Output of a DFT surrogate for known or invented materials.

barium tetratitanate in Pmmn, #59, H interstitial defect; an ML model of the study of a defect (r2SCAN, against HSE06's band edges) (remark: further charges may be stable); E$_{f}$(defect) at E$_{F}$ = (E$_{V}$ + E$_{C}$)/2 for the most favorable chemical potentials -0.15 eV
Ga$_{2}$RuO$_{7}$ in P2$_{1}$/c, #14, substitutional Gd impurity at the Ga site; an ML model of the study of a defect (r2SCAN, against HSE06's band edges, with one trapped carrier's self-interaction removed) (remark: further charges may be stable); E$_{f}$(defect) at E$_{F}$ = (E$_{V}$ + E$_{C}$)/2 for the most favorable chemical potentials 1.37 eV